Rough figures, taken from calculations and perturbed at random

| compound | symmetry | system | method | remark | result |
|---|---|---|---|---|---|
| zinc-blende ZnSe | - | interstitial Mg atoms with charge +2 | approximate HSE06 | - | activation energy for migration (in all three dimensions) 0.56 eV |
| monoclinic ZrO2 | - | Sc on Zr's site next to Si on Zr's site | approximate HSE06 | - | energy gain upon Sc_Zr(-1) + Si_Zr(0) → Sc_Zr–Si_Zr(-1) 0.68 eV |
| quartz-type GeO2 | - | F substituting for O paired with a H interstitial | approximate HSE06 | F_O–H_i(-2) has rearranged away from the named sites; the host may rearrange around F_O–H_i(-2); at or just beyond a band edge in HSE06 | 0/-2 thermodynamic level below the CBM -0.66 eV |
| HfZrO4 | Pc | substitutional silicon on the hafnium sublattice beside scandium substituting for hafnium, an ordered alloy | approximate HSE06 | some electrons of Sc_Hf–Si_Hf(-2) may be the host's own | position of the -1/-2 level above the VBM 4.71 eV |
| Si2N2O | Cmc21 | nearest-neighbor pair of substitutional B on the Si sublattice and an Al atom occupying a Si site | approximate HSE06 | - | binding energy (Fermi level at the conduction band's bottom) -0.34 eV |
| SnO | P4/nmm | -1 state of Br in interstitial configuration, tetragonal | approximate r2SCAN | The lowest form's or the saddle's largest moves, in the smaller cell and then in HSE06, add up to over 0.8 Å, so HSE06's value is less sure | migration barrier (within the (0 0 1) plane) 0.01 eV |
| monoclinic HfO2 | - | C on O's site next to S on O's site | approximate HSE06 | a level of C_O–S_O may be missing | location of ε(+1/0) above the valence band edge 3.36 eV |
| diamond cubic Si | Fd-3m | nearest-neighbour configuration of a single Te atom replacing Si and the N interstitial | approximate HSE06 | - | binding energy with the Fermi level at the conduction band's bottom 1.13 eV |
| 3C-SiC | F-43m | vacancy of C next to a vacancy of Si | approximate HSE06 | v_Si can rearrange into a lower defect | defect-pair binding energy for v_C(0) + v_Si(-1) → v_C–v_Si(-1) 3.65 eV |
| cubic Y2O3 | - | first-neighbour pair formed by one N atom in place of a host O atom and the Hf_Y substitutional defect | approximate HSE06 | - | transition level below conduction band (0/-1) 0.07 eV |
| crystalline InGaZnO4, with Ga and Zn ordered in rows | - | Sn on In's site next to a vacancy of O | approximate HSE06 | - | pair binding energy at total charge +3 -0.54 eV |
| bulk hexagonal BN | - | substitutional O on the N site next to the N-on-B substitution | approximate HSE06 | some electrons of N_B–O_N(-2) may be the host's own; the host may rearrange around N_B(-1) | pair binding energy (N_B(-1) + O_N(-1) → N_B–O_N(-2)) 4.98 eV |
| zinc-blende InP | - | Fe on the In site paired with a In vacancy in the -3 charge state, unpaired electrons: 5 | approximate HSE06 | - | migration enthalpy (in all three dimensions) 1.47 eV |
| sapphire (Al2O3) | - | complex of the Zr-on-Al substitution and Zr at a site normally held by Al at nearest-neighbour separation | approximate HSE06 | - | transition level above valence band (+2/+1) 4.93 eV |
| diamond (C) | - | Si on C's site next to interstitial C | approximate HSE06 | - | complex binding energy, Si_C(0) + C_i(0) → Si_C–C_i(0) 1.45 eV |
| bulk 2H-WS2 | - | single H interstitial adjacent to a vacancy on the W sublattice | approximate HSE06 | v_W–H_i(-3) may not be converged; at or just beyond a band edge in HSE06 | (-2/-3) level measured from the valence band maximum 1.9 eV |